Estimates, from a fitted model

Columns: ML-estimated bulk modulus K [gigapascals]; ML-estimated volume per atom [Å³]; ML-estimated Debye characteristic temperature [K]; ML-estimated thermal conductivity [W m⁻¹ K⁻¹]; ML-estimated melting temperature T_m [kelvin]
Ge0.6Si0.4C1.017B0.015 197, 11.4, 810, 93, 2024
TiO12 13.6, 14.5, 290, 1.87, 370
Y(AlO2)3 186, 10.4, 750, 7.3, 2138
LuTi (No. 221) 67, 23, 230, 17.3, 1648
Ga2Te2S 38.5, 28, 220, 1.76, 1116
YNb0.98AlCN0.02 126, 17.0, 470, 19.3, 2061
Gd2ErAlO6 161, 12.6, 450, 2.73, 2380
CuBaS2 51, 23, 270, 1.09, 1325